# Learned estimates of DFT results for possibly hypothetical materials

[ML-r2SCAN+rVV10] TaN(10-10) [P-62m] deposited on Bi2OS2(001) (remark: this method failed a lab check): interface separation energy = 2.37 J m⁻²
[ML-r2SCAN+rVV10] P-3m1 MgI2(0001) on F-43m ScPdSb(110) (remark: this method failed a lab check): interface separation energy = 0.30 J m⁻²
[ML-r2SCAN+rVV10] NaInS2(10-14) deposited on ZnTe(100) (remark: this method failed a lab check): interface separation energy = 0.49 J m⁻²
[ML-r2SCAN+rVV10] Ba2ZnSb2(011) deposited on Si2N2O(110) (remark: this method failed a lab check): interface separation energy = 1.44 J m⁻²